Surrogate-model predictions

Formula  Symmetry  Case  Theory  Remark  Result
monoclinic ZrO2  P21/c, monoclinic  complex formed by a Ta substitutional on Zr and a Sr substitutional on Zr  ML-predicted HSE06  shallow levels aren't counted  (+/-) CTL below the CBM 4.12 eV
diamond-cubic Ge  Fd-3m  Zn on Ge's site next to a vacancy of Ge  ML-estimated HSE06  shallow levels aren't counted  (2-/3-) CTL below the CBM 0.11 eV
beta-Si3N4  P63/m  S on N's site next to interstitial O  ML-predicted HSE06  shallow levels aren't counted  (-/3-) CTL below the CBM 0.17 eV
4H-SiC  -  complex formed by a Cr interstitial and a C-on-Si antisite  ML-HSE06  shallow levels aren't counted  (+/0) CTL below the CBM 0.8 eV
cubic Sc2O3  Ia-3  Ba on Sc's site next to a vacancy of O  ML-estimated HSE06  shallow levels aren't counted  (2+/+) CTL below the CBM 5.22 eV
HfZrO4  Pc, monoclinic  complex formed by a Li substitutional on Hf and a Cu substitutional on Hf, ordered arrangement of the alloy atoms  ML-predicted HSE06  shallow levels aren't counted  (0/-) CTL below the CBM 4.59 eV
h-BN  P63/mmc  B on N's site next to interstitial F  ML-predicted HSE06  shallow levels aren't counted  (+/0) CTL below the CBM 4.04 eV
c-BAs  -  complex formed by a vanadium interstitial and a Na interstitial  surrogate HSE06  shallow levels aren't counted  (2+/+) CTL below the CBM 1.04 eV
rutile TiO2  -  complex formed by a Te substitutional on O and an I substitutional on O  ML-estimated HSE06  shallow levels aren't counted  (8+/7+) CTL below the CBM 3.2 eV
cubic GaP  -  complex formed by a C interstitial and a S substitutional on P  ML-predicted HSE06  shallow levels aren't counted  (0/-) CTL below the CBM 1.08 eV
α-Al2O3  R-3c  S on O's site next to Y on Al's site  ML-estimated HSE06  shallow levels aren't counted  (2+/+) CTL below the CBM 6.27 eV
CuAu-I ordered InGaAs2  P-4m2  Te on As's site next to interstitial Cl, an ordered alloy  ML-estimated HSE06  shallow levels aren't counted  (2+/0) CTL below the CBM 0.53 eV
cubic Y2O3  -  complex formed by a Sn substitutional on Y and a F substitutional on O  ML-predicted HSE06  shallow levels aren't counted  (2-/3-) CTL below the CBM 0.18 eV
rhombohedral LaAlO3  R-3c, rhombohedral  complex formed by a Zn substitutional on La and a Be substitutional on Al  ML-HSE06  shallow levels aren't counted  (-/2-) CTL below the CBM 4.29 eV
ceria (CeO2)  Fm-3m, cubic  complex formed by a Ti substitutional on Ce and a Cd substitutional on Ce  ML-predicted HSE06  shallow levels aren't counted  (2-/3-) CTL below the CBM 0.07 eV
tungstenite (WS2)  P63/mmc, hexagonal  complex formed by a Se substitutional on S and a B substitutional on W  ML-estimated HSE06  shallow levels aren't counted  (0/-) CTL below the CBM 1.33 eV
tetragonal rutile SnO2  -  complex formed by an Y substitutional on Sn and a Cl substitutional on O  estimated HSE06  shallow levels aren't counted  (3+/+) CTL below the CBM 2.56 eV